Rough figures, taken from calculations and perturbed at random.

Result for a defect pair of a substitutional O impurity and a substitutional O impurity in diamond (carbon), approximate r²SCAN level, (2+/+) charge transition level above the VBM: about 0.98 eV.
The table lists the approximate HSE06 (2-/3-) charge transition level above the VBM for a defect pair of C incorporated on the S sublattice and P incorporated on the S sublattice in molybdenite (molybdenum(IV) sulfide) (P6₃/mmc) (remark: C_S–P_S(-2) has its parts in two layers; C_S–P_S(-3) has its parts in two layers; at or just beyond a band edge in HSE06) as about 1.68 eV.
For the (+/0) charge transition level above the VBM of a defect pair of N incorporated on the O sublattice and P incorporated on the Si sublattice in tetragonal hafnium orthosilicate (I4₁/amd), approximate HSE06 yields 1.87 eV.
With exchange and correlation described by approximate PBE0, the (0/-) charge transition level above the VBM for a defect pair of Mg incorporated on the Si sublattice and Na at an interstitial site in α-quartz silicon dioxide (P3₂21) is 2.39 eV.
Applied to a defect pair of F incorporated on the O sublattice and Mg incorporated on the Al sublattice in theta-aluminium oxide (C2/m), approximate r²SCAN gives the (0/2-) charge transition level above the VBM as about 5.21 eV.
System: N on O's site next to N on O's site in rutile GeO2 (P42/mnm); functional: approximate PBE0; (2+/0) charge transition level above the VBM: about 1.5 eV.
We report the approximate r²SCAN (0/-) charge transition level above the VBM for a defect pair of Nb incorporated on the W sublattice and a W vacancy in 2H-tungsten(IV) selenide as 0.25 eV.
The (3+/+) charge transition level above the VBM for a defect pair of Ca incorporated on the Ga sublattice and N incorporated on the O sublattice in β-gallia (remark: Ca_Ga–N_O(+1) has rearranged away from the named sites; the host may rearrange around Ca_Ga–N_O(+1)), according to approximate PBE0, is about 1.63 eV.
Approximate r²SCAN puts the (+/0) charge transition level above the VBM for C on Si's site next to C on Si's site in 3C-SiC (F-43m) at -0.17 eV.
In this work, the (+/0) charge transition level above the VBM for S incorporated on the N sublattice in wurtzite aluminium nitride at the approximate r²SCAN level is about 4.3 eV.
The value we adopt for the approximate HSE06 (+/0) charge transition level above the VBM of Nb on Zr's site next to Sc on Zr's site in monoclinic ZrO2 (P21/c) is about 0.69 eV.
Note that the approximate HSE06 (0/2-) charge transition level above the VBM for a defect pair of Y incorporated on the Zr sublattice and Y incorporated on the Zr sublattice in monoclinic hafnium zirconate (Pc, alloy with ordered site occupancy) is 1.0 eV.
